Estimated by a model fitted to DFT

Within ML-HSE06, a single Te atom replacing O directly beside Li substituting for Hf in polar orthorhombic HfO2 (Pca21) (remark: shallow levels aren't counted) is found to have a transition level for -1/-3 relative to the VBM of 2.89 eV. Interstitial Ge with charge +2 in WSe2 (bulk 2H) was studied in ML-predicted HSE06, where its migration barrier equals 1.42 eV.